Learned estimates of DFT results for real and hypothetical materials (not calculations).

Al2 Bi2 O7 Pb1 (P1̄) by ML-r²SCAN → E_form -2.10 eV/atom
In5 O12 Tc2 (Pm) by ML-PBE0 → E_form -1.55 eV/atom